formula & theory & remark & result \\
\hline
P63mc ZnO(11-20) on Pna21 ZnGeN2(010), fit 2 & ML-r2SCAN+rVV10 with HSE06 band edges & - & ΔE$_{v}$ (ZnO relative to ZnGeN$_{2}$) -0.60 eV \\
cubic C (111) with an In (101) overlayer, coincidence cell 2 & ML-r2SCAN+rVV10 with HSE06 band edges & this method failed a lab check & electron barrier height 4.15 eV \\